Estimates, from a fitted model

Columns: ML-estimated bandgap [electron volts]; ML-estimated shear modulus μ [GPa]; ML-estimated hardness [GPa]; ML-estimated volume per atom [Å³]
Na5AgS12 | 2.22, 11, 1.1, 22.9
Ca2BiOsO6 | 1.02, 56, 7.2, 13.29
Cd0.1Ga0.8Sb0.9Te0.2 | 0.69, 27, 3.6, 29.5
Cs6BeZnTe5S9 | 2.06, 10, 1.6, 32.8
Sr4TeS3 | 3.85, 31, 2.1, 29.5
MgCaSiS4 | 3.95, 26, 3.1, 22.0
Zn2Ge | 0.71, 36, 3.6, 17.98
Y2ZnSe4 | 1.81, 24, 2.8, 26.5